| crystal | space group | method | estimated energy band gap [eV] |
|---|---|---|---|
| hexagonal Mg5P3Cl | #193 | ML-HSE06 | 1.89 |
| monoclinic GaBaH5 | #4 | ML-GW (G0W0 from r2SCAN) | 5.37 |
| tetragonal Ga2TeS2 | #109 | ML-HSE06 | 3.07 |
| monoclinic AlLi5Si2O8 | #4 | ML-GW (G0W0 from HSE06) | 9.16 |
| monoclinic SrCsAsS3 | #14 | ML-HSE06 | 3.11 |
| orthorhombic BeSiO3 | #21 | ML-HSE06 | 7.74 |
| BaAl4Se7 | Pmn21 | ML-HSE06 | 3.46 |
| monoclinic CuZrO3 (copper zirconate) | #4 | ML-DD-r2SCANH with spin-orbit coupling | 3.16 |